{"formula": "Rb2Cu2Hf3Se8", "sg": "No. 12", "xc": "ML-r²SCAN+rVV10 shifted to the HSE06 gap", "static index of refraction (electronic only)": 2.72}
{"formula": "Ag3TaSe4", "sg": "No. 215", "xc": "ML-r²SCAN+rVV10 shifted to the HSE06 gap", "static index of refraction (electronic only)": 2.39}
{"formula": "K3La3CeO8", "sg": "No. 166", "xc": "ML-r²SCAN shifted to the HSE06 gap", "static index of refraction (electronic only)": 1.80}
{"formula": "CdZn4Te4Se", "sg": "No. 44", "xc": "ML-r²SCAN+rVV10 shifted to the HSE06 gap", "static index of refraction (electronic only)": 2.68}
{"formula": "MoO3", "sg": "Cmcm", "xc": "ML-r²SCAN shifted to the HSE06 gap", "static index of refraction (electronic only)": 2.39}
{"formula": "C4H14Br2O7S2Co", "sg": "No. 2", "xc": "ML-r²SCAN+rVV10 shifted to the HSE06 gap", "static index of refraction (electronic only)": 1.65}
{"formula": "Sr5ZnGa6Se15", "sg": "Ama2", "xc": "ML-r²SCAN shifted to the HSE06 gap", "static index of refraction (electronic only)": 2.40}
{"formula": "C10H15Nb5O4", "sg": "No. 4", "xc": "ML-r²SCAN+rVV10 shifted to the HSE06 gap", "static index of refraction (electronic only)": 2.26}
{"formula": "C12H9Cl2CuN3Se", "sg": "Cc", "xc": "ML-r²SCAN+rVV10 shifted to the HSE06 gap", "static index of refraction (electronic only)": 1.94}
{"formula": "Ce2N2S", "sg": "No. 194", "xc": "ML-r²SCAN shifted to the HSE06 gap", "static index of refraction (electronic only)": 3.13}
{"formula": "K4Sn3Se8", "sg": "No. 72", "xc": "ML-r²SCAN+rVV10 shifted to the HSE06 gap", "static index of refraction (electronic only)": 2.32}
{"formula": "La5Mg2O12", "sg": "No. 1", "xc": "ML-r²SCAN+U shifted to the HSE06 gap", "static index of refraction (electronic only)": 2.00}
{"formula": "AlAsSe4", "sg": "P222", "xc": "ML-r²SCAN+rVV10 shifted to the HSE06 gap", "static index of refraction (electronic only)": 2.40}
{"formula": "Mg2Nb2Sb3P2Ir3", "sg": "P21", "xc": "ML-r²SCAN shifted to the HSE06 gap", "static index of refraction (electronic only)": 4.17}
{"formula": "SrSnTeSe", "sg": "No. 2", "xc": "ML-r²SCAN+rVV10 shifted to the HSE06 gap", "static index of refraction (electronic only)": 3.24}
{"formula": "NaScAs2O7", "sg": "C2", "xc": "ML-r²SCAN shifted to the HSE06 gap", "static index of refraction (electronic only)": 1.73}
{"formula": "Tl2SnIBrCl2", "sg": "No. 107", "xc": "ML-r²SCAN+rVV10 shifted to the HSE06 gap", "static index of refraction (electronic only)": 2.35}
{"formula": "K6CdTe4", "sg": "No. 15", "xc": "ML-r²SCAN+rVV10 shifted to the HSE06 gap", "static index of refraction (electronic only)": 2.06}
{"formula": "CdVSbO6", "sg": "No. 60", "xc": "ML-r²SCAN+U shifted to the HSE06 gap", "static index of refraction (electronic only)": 2.22}
{"formula": "CaMnAl2O6", "sg": "No. 12", "xc": "ML-r²SCAN+U shifted to the HSE06 gap", "static index of refraction (electronic only)": 1.90}
{"formula": "CaSn2Br6", "sg": "No. 12", "xc": "ML-r²SCAN+rVV10 shifted to the HSE06 gap", "static index of refraction (electronic only)": 2.18}
{"formula": "Li2Ca4ZrNbMn4O17F", "sg": "No. 4", "xc": "ML-r²SCAN shifted to the HSE06 gap", "static index of refraction (electronic only)": 2.27}
{"formula": "RbTaN2", "sg": "No. 122", "xc": "ML-r²SCAN shifted to the HSE06 gap", "static index of refraction (electronic only)": 2.25}
{"formula": "BaMg2Sb2", "sg": "No. 164", "xc": "ML-r²SCAN shifted to the HSE06 gap", "static index of refraction (electronic only)": 2.98}